Machine-learning estimates, not calculations

HfZrO4 (space group Pc), migration of interstitial Cr, ordered ferroelectric, charge +3
functional: ML-estimated r2SCAN
rate-limiting migration barrier: 2.65 eV

TiO2, vacancy-mediated Cl_O (V_O partner) in charge state +1, anatase
functional: ML-HSE06
kinetic barrier to long-range diffusion: 2.78 eV

BN (space group F-43m), migration of interstitial niobium, zinc-blende, charge +2
functional: ML-HSE06
rate-limiting migration barrier: 2.02 eV

3C-SiC, Mn on interstitial sites carrying total charge 0
functional: ML-estimated r2SCAN
migration energy: 2.36 eV

MoS2, 0 state of Ru_i, bulk 2H
functional: ML-predicted r2SCAN
energy barrier for diffusion (excluding formation): 1.36 eV

AlN (space group P63mc), Si migration by the interstitial mechanism, wurtzite, charge +2
functional: ML-predicted HSE06
migration barrier: 1.38 eV

GaSb (space group F-43m), Si migration by the interstitial mechanism, zinc-blende, charge 0
functional: surrogate HSE06
long-range migration barrier: 0.61 eV

ZnO (space group P63mc), vanadium migration by the interstitial mechanism, wurtzite, charge 0
functional: ML-estimated HSE06
migration barrier: 1.08 eV

ZrO2 (space group P21/c), interstitial scandium diffusion, monoclinic, charge +1
functional: estimated r2SCAN
migration barrier: 2.35 eV

Si (space group Fd-3m), Sr on the Si site paired with a Si vacancy, q = +2, diamond-cubic
functional: ML-estimated r2SCAN
energy barrier for diffusion (excluding formation): 2.46 eV

GaN (space group P63mc), Te_int carrying total charge +4, wurtzite
functional: ML-predicted r2SCAN
long-range migration barrier: 1.72 eV

quartz-type GeO2, W in interstitial configuration in the +6 charge state
functional: ML-predicted r2SCAN
kinetic barrier to long-range diffusion: 1.74 eV